Estimated by a model fitted to DFT

Task: estimate the surrogate HSE06 result for the H interstitial adjacent to Te-site Cl (H<sub>i</sub>–Cl<sub>Te</sub>) in ZnTe (zinc telluride).
Answer: pairing energy (neutral defects, positive means attraction) 3.3 eV

Task: estimate the surrogate HSE06 result for In on C's site next to Mg on Si's site in 4H-SiC [P63mc].
Answer: pairing energy ((In<sub>C</sub>–Mg<sub>Si</sub>)<sup>+2</sup> formed from In<sub>C</sub><sup>+2</sup> + Mg<sub>Si</sub><sup>0</sup>, positive means attraction) 2.61 eV

Q: What does ML-estimated HSE06 give for Al on Si's site next to In on Si's site in beta-Si3N4 [P63/m]?
A: The pairing energy (neutral defects, positive means attraction) is 0.37 eV.

Task: estimate the estimated HSE06 result for the Cu interstitial adjacent to the Co interstitial (Cu<sub>i</sub>–Co<sub>i</sub>) in bixbyite diindium trioxide.
Answer: pairing energy ((Co<sub>i</sub>–Cu<sub>i</sub>)<sup>+3</sup> formed from Co<sub>i</sub><sup>+2</sup> + Cu<sub>i</sub><sup>+1</sup>, positive means attraction) -0.44 eV